Values estimated by a neural network (not calculations):

Si–Ca–Ti–O glass (21.3 at.% Si, 11.9 at.% Ca, 4.1 at.% Ti and 62.7 at.% O)
functional: an ML model of a learned potential
mass density: 2.78 g/cm^3

Al–Ga–O–N glass (27.1 at.% Al, 16.6 at.% Ga, 37.7 at.% O and 18.6 at.% N)
functional: an ML model of a learned potential
mass density: 3.55 g/cm^3

Si–Ta–O–N glass (22.3 at.% Si, 13.1 at.% Ta, 38.7 at.% O and 25.8 at.% N)
functional: an ML model of a learned potential
mass density: 4.74 g/cm^3

GaSnTe glass (atomic ratio Ga:Sn:Te = 11:9:80)
functional: an ML model of a learned potential
mass density: 5.73 g/cm^3

Ti–Si–O–N glass (24.1 at.% Ti, 13 at.% Si, 40.3 at.% O and 22.6 at.% N)
functional: an ML model of a learned potential
mass density: 3.80 g/cm^3

Y–Si–Ta–O glass (21.9 at.% Y, 12.1 at.% Si, 2.6 at.% Ta and 63.4 at.% O)
functional: an ML model of a learned potential
mass density: 4.63 g/cm^3

GaGeSiTe glass (atomic ratio Ga:Ge:Si:Te = 39:22:19:20)
functional: an ML model of a learned potential
mass density: 4.80 g/cm^3

Ge–Y–Al–O glass (18.5 at.% Ge, 14.2 at.% Y, 3.6 at.% Al and 63.7 at.% O)
functional: an ML model of a learned potential
mass density: 4.26 g/cm^3

Ta–Si–Al–O glass (16.7 at.% Ta, 12.1 at.% Si, 2.2 at.% Al and 69.1 at.% O)
functional: an ML model of a learned potential
mass density: 4.74 g/cm^3

Ga–Mg–O–N glass (23.8 at.% Ga, 21.1 at.% Mg, 51.8 at.% O and 3.3 at.% N)
functional: an ML model of a learned potential
mass density: 3.71 g/cm^3

amorphous Ta60Si40 oxide
functional: an ML model of a learned potential
mass density: 4.92 g/cm^3

amorphous As80Y20 oxide
functional: an ML model of a learned potential
mass density: 3.87 g/cm^3

LaGeSeS glass (atomic ratio La:Ge:Se:S = 40:32:5:23)
functional: an ML model of a learned potential
mass density: 5.32 g/cm^3

GaSbSe glass (atomic ratio Ga:Sb:Se = 7:17:76)
functional: an ML model of a learned potential
mass density: 4.78 g/cm^3

GeAsS glass (atomic ratio Ge:As:S = 22:9:69)
functional: an ML model of a learned potential
mass density: 2.45 g/cm^3

Sr–Si–La–O glass (15.4 at.% Sr, 13 at.% Si, 12.1 at.% La and 59.5 at.% O)
functional: an ML model of a learned potential
mass density: 4.56 g/cm^3